Estimates, from a fitted model

Columns: ML-estimated formation enthalpy [eV/atom]; ML-estimated total thermal conductivity [W/(m K)]; ML-estimated Debye temperature Θ_D [K]; ML-estimated bulk modulus [GPa]
NiB2 is -0.15 49.6 743 240
Cs2Se is -1.32 0.78 114 14
K2Y3 is 0.06 5.6 164 16
Na3GaCl6 (I41/a, No. 88) is -1.84 0.96 224 19
Na2Mn2Se3 is -1.05 1.89 226 34
TiGaSi is -0.52 18.7 505 110
LaIn is -0.59 13.2 184 49
Na4Ge23 is -0.02 10.7 281 58
Pt2N is 0.30 35.1 254 260
AsIr2 is -0.15 37.5 277 250
Fe3Si2H3O7 is -1.90 3.41 476 80
Fe3Ca5F19 (I4cm) is -3.47 3.06 420 63
FeCoO2 (R-3m) is -1.39 11.8 464 170
AgAlBaF6 is -3.37 1.05 300 57
Ni3O2 is -0.86 29.5 460 180
TeMoO6 is -1.48 8.1 474 69